Predictions of a model fitted to DFT (not first-principles results)

At the ML-r2SCAN level, the (212) facet of Tb3HfGa9Te2Pd2 in P4/mmm shows a DFT-r2SCAN adsorption energy of atomic carbon of 2.91 eV.